an ML model of the study of adsorption in HSE06+D4 (starting from r2SCAN's structures) predicts that the (11$\bar{2}$0) face of Mo$_3$BaAs$_3$ in P6$_3$/m, #176 has a HSE06-D4 adsorption energy of OH of -1.1 eV.
ML-optB86b-vdW gives NaNbO3 in R-3 an estimated E$_g$ of 4.1 eV.